compound	symmetry	case	method	result
Fe	Fm-3m, cubic	arsenic dissolved at low concentration	ML-r2SCAN meta-GGA	solution energy E_sol (elemental solute reference) 0.10 eV
Bi4Se3S3	Pmc21	-	ML-r2SCAN meta-GGA	elastic shear modulus 14.4 GPa